W(110)/AlN(10−10) by ML-r2SCAN+rVV10 with HSE06 band edges → electron injection barrier 2.8 eV
Ti(0001) on Sc2Si2O7(111) (thortveitite structure) by ML-r2SCAN+rVV10 with HSE06 band edges → electron injection barrier 1.6 eV
TiAl(101)/LiF(001) by ML-r2SCAN+rVV10 with HSE06 band edges → electron injection barrier 5.2 eV
Be(0001)/rutile-structured GeO2(110) by ML-r2SCAN+rVV10 with HSE06 band edges → electron injection barrier 0.5 eV